Estimated by a model fitted to DFT

When interstitial vanadium diffusion in zircon-type HfSiO4 (+3 charge state) is calculated with ML-predicted HSE06, the migration barrier is 0.74 eV.
We ran surrogate HSE06 on a C_Hf-Br_O pair in baddeleyite-type HfO2 (remark: shallow levels aren't counted) and found that its (+/−) level relative to the valence band maximum is 4 eV.
We ran ML-HSE06 on vanadium at an interstitial site neighboring a substitutional Ca impurity at the In site in CuAu-type In0.5Ga0.5As (ordered alloy phase) and found that its association energy ((Ca_In–vanadium_i)• from Ca_In′ + vanadium_i••, positive if bound) is 0.84 eV.
When Nb on W's site next to S on Se's site in 2H-WSe2 (P63/mmc) is calculated with estimated HSE06, the association energy ((Nb_W–S_Se)′ from Nb_W′ + S_Se×, positive if bound) is 0.01 eV.
When W_i migration in GaN (+4 charge state) is calculated with ML-predicted r2SCAN, the migration barrier is 1.48 eV.
When a Cu_i-C_O pair in tetragonal rutile SnO2 is calculated with ML-HSE06 (remark: shallow levels aren't counted), the (5+/3+) level's depth below the conduction band minimum is 1.84 eV.
When a Sb_Si-Pd_Si pair in Si is calculated with surrogate HSE06, the association energy (E_F at the VBM, positive if bound) is -0.18 eV.
When P on Al's site next to Si on O's site in rhombohedral LaAlO3 (R-3c) is calculated with ML-estimated HSE06, the association energy (E_F at midgap, positive if bound) is 1.16 eV.